Approximate values from a learned model for possibly hypothetical materials

[ML-HSE06 + spin-orbit coupling] junction between CdSe0.625S0.375 and Ga0.1875In0.8125As (substrate: GaSb(001)) (remark: this method failed a lab check): hole barrier from the first layer into the second = -0.94 eV
[ML-HSE06 + spin-orbit coupling] junction between Ge0.53125Si0.46875 and Si0.78125Ge0.1875Sn0.03125 (substrate: Ge(001)) (remark: this method failed a lab check): hole barrier from the first layer into the second = 0.14 eV
[ML-HSE06 + spin-orbit coupling] ZnO/In0.3125Al0.375Ga0.3125N on AlN(0001) (remark: this method failed a lab check): hole barrier from the first layer into the second = -0.03 eV
[ML-HSE06 + spin-orbit coupling] junction between Ge0.875Si0.125 and Ge0.65625Si0.34375 (substrate: Si0.25Ge0.75(001)) (remark: this method failed a lab check): hole barrier from the first layer into the second = 0.19 eV
[ML-HSE06 + spin-orbit coupling] junction between Sn0.0625Ge0.9375 and GaP (substrate: Ge(001)) (remark: this method failed a lab check): hole barrier from the first layer into the second = 0.89 eV
[ML-HSE06 + spin-orbit coupling] junction between MgS and Hg0.3125Zn0.6875S0.5Se0.5 (substrate: GaAs(001)) (remark: this method failed a lab check): hole barrier from the first layer into the second = -1.59 eV
[ML-HSE06 + spin-orbit coupling] In0.75Ga0.25As0.8125Sb0.1875/In0.875Ga0.125As on GaSb(001) (remark: this method failed a lab check): hole barrier from the first layer into the second = 0.15 eV
[ML-HSE06 + spin-orbit coupling] ZnS0.1875Te0.8125/In0.125Al0.875As0.6875Sb0.3125 on In0.375Al0.625As(001) (remark: this method failed a lab check): hole barrier from the first layer into the second = -0.07 eV
[ML-HSE06 + spin-orbit coupling] junction between In0.1875Al0.75Ga0.0625N and Ga0.6875Al0.3125N (substrate: GaN(10−10)) (remark: this method failed a lab check): hole barrier from the first layer into the second = -0.15 eV
[ML-HSE06 + spin-orbit coupling] junction between Mg0.3125Hg0.6875Se and Al0.25Ga0.75As0.25Sb0.75 (substrate: AlAs0.25P0.75(001)) (remark: this method failed a lab check): hole barrier from the first layer into the second = -1.08 eV
[ML-HSE06 + spin-orbit coupling] junction between GaSb0.75As0.25 and In0.25Al0.375Ga0.375Sb (substrate: InP(110)) (remark: this method failed a lab check): hole barrier from the first layer into the second = -0.17 eV
[ML-HSE06 + spin-orbit coupling] junction between Zn0.75Cd0.25O and Ga0.125Al0.875N (substrate: Al0.1875Ga0.8125N(0001)) (remark: this method failed a lab check): hole barrier from the first layer into the second = 0.78 eV
[ML-HSE06 + spin-orbit coupling] ZnS0.3125Te0.6875/Al0.875Ga0.125Sb on GaSb(001) (remark: this method failed a lab check): hole barrier from the first layer into the second = -0.50 eV
[ML-HSE06 + spin-orbit coupling] junction between InAs and Al0.875In0.125Sb (substrate: GaSb(001)) (remark: this method failed a lab check): hole barrier from the first layer into the second = -0.31 eV
[ML-HSE06 + spin-orbit coupling] Al0.75Ga0.25P/GaAs0.3125P0.6875 on AlAs0.3125P0.6875(001) (remark: this method failed a lab check): hole barrier from the first layer into the second = -0.60 eV
[ML-HSE06 + spin-orbit coupling] junction between In0.1875Al0.8125As0.75P0.25 and In0.125Ga0.875As0.5P0.5 (substrate: GaAs(001)) (remark: this method failed a lab check): hole barrier from the first layer into the second = -0.33 eV
[ML-HSE06 + spin-orbit coupling] junction between InSb0.125As0.875 and GaSb (substrate: Hg0.25Mg0.75Se(001)) (remark: this method failed a lab check): hole barrier from the first layer into the second = -0.47 eV
[ML-HSE06 + spin-orbit coupling] junction between Ga0.5625In0.4375P and Al0.5In0.5As (substrate: Ge(110)) (remark: this method failed a lab check): hole barrier from the first layer into the second = -0.42 eV
[ML-HSE06 + spin-orbit coupling] junction between Al0.4375In0.5625P and Al0.875Ga0.125As0.3125Sb0.6875 (substrate: Zn0.625Cd0.375Se(001)) (remark: this method failed a lab check): hole barrier from the first layer into the second = -1.01 eV
[ML-HSE06 + spin-orbit coupling] junction between Sn0.125Ge0.875 and Ge0.28125Si0.71875 (substrate: Ge(110)) (remark: this method failed a lab check): hole barrier from the first layer into the second = 0.70 eV
[ML-HSE06 + spin-orbit coupling] Si0.625Ge0.375/Si0.1875Ge0.8125 on Si0.84375Ge0.15625(110) (remark: this method failed a lab check): hole barrier from the first layer into the second = -0.46 eV
[ML-HSE06 + spin-orbit coupling] junction between AlSb and Al0.25Ga0.75As0.75Sb0.25 (substrate: InAs(001)) (remark: this method failed a lab check): hole barrier from the first layer into the second = -0.12 eV
[ML-HSE06 + spin-orbit coupling] junction between Ga0.75Al0.25Sb and Al0.8125Ga0.1875As0.5625P0.4375 (substrate: GaSb(001)) (remark: this method failed a lab check): hole barrier from the first layer into the second = 0.67 eV
[ML-HSE06 + spin-orbit coupling] junction between Ge0.53125Si0.46875 and Al0.5In0.5As (substrate: InP(001)) (remark: this method failed a lab check): hole barrier from the first layer into the second = 0.63 eV